| Compound | Symmetry | Case | Theory | Remark | Result |
|---|---|---|---|---|---|
| KO13P4Sb | P2_12_12_1, #19 | neutral vacant P site (VP), P-rich | ML-r2SCAN meta-GGA | - | E_form 11.05 eV |
| MgSO4 (magnesium sulfate) | P-1, #2 | - | ML-r2SCAN, quasi-harmonic to first order | - | r²SCAN orientation-averaged coefficient of linear thermal expansion at 300 K 12.6 ppm/K |
| SnPtS | P3m1 | (0001) surface | ML-RPBE | - | CH3 adsorption energy (RPBE) 0.81 eV |
| AcO3Rh | Pnma, #62 | interstitial H atom (H_{i}) | ML-HSE06 hybrid DFT | further charges may be stable | transition level ε(0/+) measured from the VBM 1.73 eV |
| SiGe (Ge fraction 0.1875)/Ge heterojunction grown on Si(110) | - | - | ML-HSE06 + spin-orbit coupling | this method failed a lab check | conduction band offset ΔEc (positive if lower in Si0.8125Ge0.1875) 0.10 eV |
| Ba2V3O9 | P21 | - | ML-r2SCAN+U | - | effective mass of electrons 12.6 mₑ |
| Cu3F10K4 | C2, #5 | - | ML-r2SCAN and HSE06 | - | ε∞ 2.19 |
| Nb3NiSi2 | Pmm2, #25 | nickel–niobium anti-site defect pair, charge: 0 | ML-r2SCAN meta-GGA | - | formation energy of a close antisite pair 2.52 eV |